Estimates, from a fitted model

For each compound: ML-estimated forbidden gap [electron-volts]; ML-estimated thermal conductivity λ [W/(cm K)]; ML-estimated formation enthalpy [eV atom⁻¹]
P21 Rb2Tl4GeO9: 2.10, 0.0141, -1.21
TbS₂: 1.94, 0.0242, -1.97
Ia-3 Al1.96Zn0.04O3: 8.28, 0.157, -3.47
ScNa₂CsO₃: 4.19, 0.0142, -2.40
CaAlB0.7Ga0.3O4: 6.28, 0.0280, -3.19
CaLa₁.₆Sb₀.₄O₄: 4.14, 0.0154, -3.30
Ti₀.₉₈Si₀.₀₂As₂O₇: 3.44, 0.0373, -1.93
P21/c Mg2AlTaO6: 5.23, 0.0408, -3.22
SnGaInSe: 0.50, 0.0243, -0.33
Zn₀.₈₈Hg₀.₁₂Se: 1.86, 0.0233, -0.77
Cd₀.₈₄Mn₀.₁₆Te: 1.75, 0.0169, -0.50
Ba₄Ge₃S₉Cl₁.₈I₀.₂: 2.90, 0.0078, -1.59
Pnma PbC₀.₉₈Si₀.₀₂O₃: 4.35, 0.0099, -1.47
Sm0.9Pr0.1N: 1.34, 0.0275, -1.72
F₀.₇₅Br₀.₂₅Te₄: 0.92, 0.0066, -0.36
GdZn₂VO₆: 3.01, 0.0214, -2.57
Te₂YS₂I₃: 1.57, 0.0086, -0.70
CaNaN: 1.78, 0.0465, -0.53
Sr₂SiSe₂O₂: 3.57, 0.0144, -2.55
Imma MgZn₀.₉₇Co₀.₀₃PdO₄: 1.98, 0.064, -1.66
CsFS10Ta2: 1.90, 0.0099, -0.95
Co₃Zn₂Ge₄O₁₄: 3.06, 0.0364, -1.77
H₁₅IrPdN₅F₅: 2.82, 0.0177, -0.79
Zn₂SO: 2.97, 0.094, -1.39
Sc₆Y₃Cs₃Se₂₀: 1.35, 0.0099, -1.70
WAg₄N₂O₂: 1.86, 0.0110, -0.35
MgTe₄As₂: 0.78, 0.0097, -0.32
Mg2Al2Se5: 3.20, 0.0300, -1.27
Rb₄Au₆Ba₂O₁₃: 2.02, 0.0195, -1.15
PtCs₈O₆: 1.49, 0.0074, -1.31
Ni₂CaO₃: 2.72, 0.075, -1.90
TaRbH₂Se₂O₈: 4.38, 0.0117, -1.64